Predictions of a model fitted to DFT for known or invented materials.

| crystal | symmetry | case | functional | remark | (0/-) acceptor level below the conduction band [eV] |
|---|---|---|---|---|---|
| Cu2ZnSiTeS3 | Cm, No. 8 | Li_Zn | ML-r2SCAN with HSE06 band edges | further charges may be stable | 1.72 |
| CdZnTe2 | Cm, No. 8 | Co_Cd | ML-HSE06 | further charges may be stable | 0.39 |
| AlTaO4 | Pnc2 | interstitial Ta | ML-HSE06 | further charges may be stable | 0.63 |
| Li2GaAlSe4 | I-4, No. 82 | Fe_Ga | ML-r2SCAN+rVV10 with HSE06 band edges | further charges may be stable | 1.67 |
| CaZrV2O8 | I-4m2, No. 119 | In_Zr | ML-HSE06 | further charges may be stable | 3.14 |
| Zn3TeSe2 | Cc, No. 9 | V_Te | ML-DD-RSH-CAM | further charges may be stable | 0.57 |
| Se | P3_121, No. 152 | H_i | ML-HSE06 | further charges may be stable | 0.70 |
| Sm2CF2 | P-3m1 | Mg on Sm's site | ML-HSE06 | further charges may be stable; 4f levels left out | 1.32 |
| ZnAl2Te4 | I-4, No. 82 | Cr_Zn | ML-DD-RSH-CAM | further charges may be stable | 1.10 |
| Sn3TiO8 | I-42m, No. 121 | Ti_Sn | ML-HSE06 | further charges may be stable | 0.36 |
| SrCuSbOSe2 | P21/m | N on Se's site | ML-HSE06 | further charges may be stable | 1.77 |
| Ba3TiNb4O15 | Pc | interstitial Nb | ML-HSE06 | further charges may be stable | 0.12 |
| GaTe | C2/m, No. 12 | V_Te | ML-DD-RSH-CAM | further charges may be stable | 0.89 |
| Sn2(SeO4)3 | P-1, No. 2 | N_O | ML-r2SCAN+rVV10 with HSE06 band edges | further charges may be stable | 2.26 |
| Zn2SiSe4 | Pnma, No. 62 | Si_i | ML-r2SCAN with HSE06 band edges | further charges may be stable | 0.78 |
| Sc2InGaN4 | P1, No. 1 | S_N | ML-r2SCAN with HSE06 band edges | further charges may be stable | 0.08 |
| K3BAs2 | C2/c, No. 15 | Fe_K | ML-HSE06 | further charges may be stable | 0.22 |
| CaP2O6 | Cc, No. 9 | C_O | ML-r2SCAN with HSE06 band edges | further charges may be stable | 3.57 |
| CaCuP | P6_3/mmc, No. 194 | H_i | ML-r2SCAN with HSE06 band edges | further charges may be stable | 0.42 |
| SrW2SeO9 | P2_1, No. 4 | W_Se | ML-r2SCAN with HSE06 band edges | further charges may be stable | 0.57 |
| Bi2Te2Se | R-3m, No. 166 | P_Te | ML-HSE06 | further charges may be stable | 0.74 |
| MgSiO3 | R-3, No. 148 | Ni_Mg | ML-r2SCAN with HSE06 band edges | further charges may be stable | 2.06 |
| HfS2 | R-3m | Sr on Hf's site | ML-r2SCAN+rVV10 with HSE06 band edges | further charges may be stable | 1.49 |
| Ca2PF | I41/amd | P on F's site | ML-DD-RSH-CAM | further charges may be stable | 1.02 |